Approximate values from a learned model:

ScMnZn₁₃Pd₈ (C2/m) | ML-r2SCAN | estimated bandgap energy: 0.00 eV
Ti₃Tl₅Ni₂O₁₅F₅ (P1̄) | ML-r²SCAN+U | estimated bandgap energy: 0.64 eV
Co₃₃Pd₉Pt₁₀ (P3̄m1) | ML-r2SCAN | estimated bandgap energy: 0.00 eV
Cd₆InO₈ (Fm3̄m) | ML-r2SCAN | estimated bandgap energy: 0.00 eV
MgZnCd₂Te₂Se₂ (I4̄2d) | ML-r²SCAN+rVV10 | estimated bandgap energy: 1.54 eV
Cu₂ZnO₄ (R3m) | ML-r2SCAN | estimated bandgap energy: 0.00 eV
La₃Y₂₁Mg₄Cu₈ (P2/m) | ML-r2SCAN | estimated bandgap energy: 0.00 eV
ThBeCrBTe₂ (Pm) | ML-r2SCAN | estimated bandgap energy: 0.00 eV